Properties predicted by machine learning for materials that may not exist (not first-principles results)

Compound & Symmetry & Method & Result \\
\hline
TiMn2Al & Fm-3m & ML-r²SCAN & bulk modulus 98 GPa \\
Ba$_{21}$Y$_3$TlCdF$_{54}$ & P2/c & ML-r²SCAN & estimated bandgap 4.87 eV \\